* Ca₂ZrAl₉O₆F₂₃ (Cm, monoclinic): ML-r²SCAN (remark: without LO-TO splitting) highest Γ-point phonon frequency 859 cm-1
* Ca₂V₂O₇ (C2/m, monoclinic): ML-r2SCAN+U formation enthalpy -2.95 eV per atom
* interface of BaTiO₃ with PbZrO₃, (001) orientation, at the in-plane lattice constant of Sr₀.₅Pb₀.₅Sn₀.₇₅Ti₀.₂₅O₃: an ML model of a dielectric-dependent hybrid + spin-orbit coupling (remark: this method failed a lab check) valence band offset ΔEv (positive if lower in PbZrO₃) -0.57 eV
* interface of β-(AlₓIn₁₋ₓ)₂O₃ (x = 0.75) with β-Al₀.₂₅In₀.₂₅Ga₁.₅O₃, (001) orientation, at the in-plane lattice constant of β-Al₀.₇₅In₀.₅Ga₀.₇₅O₃: an ML model of a dielectric-dependent hybrid + spin-orbit coupling (remark: this method failed a lab check) conduction band offset ΔEc (positive if lower in β-Al₁.₅In₀.₅O₃) -0.78 eV
* SeGaVO6 (P42nm): ML-r2SCAN+U bulk modulus B0 217 GPa
* In3PO4 (P63), C on O's site: ML-HSE06 (remark: further charges may be stable) ε(-/0) − Ev 0.23 eV
* a-Ge₁₅Si₁₂Sb₂₅Se₄₈: an ML model of a learned potential density ρ 4.50 g/cm3
* AgCoIrO₆ (P3̄1c, trigonal), Ir and Co on each other's sites, charge: 0: ML-r2SCAN+U formation energy of a close antisite pair 0.89 eV
* (100)-oriented LaIrAl₆ surface (P4/mmm, tetragonal): ML-RPBE DFT (RPBE) adsorption energy for H* -0.49 eV
* Na6BaHf2Ti6O20 (R-3): ML-r2SCAN+U estimated E_gap 3.53 eV
* YNi2Cu (I4/mmm): ML-r²SCAN formation enthalpy -0.13 eV per atom
* Ba₃CaPdS₆ (Cc, monoclinic): ML-r²SCAN clamped-ion dielectric permittivity ε(∞) 6.62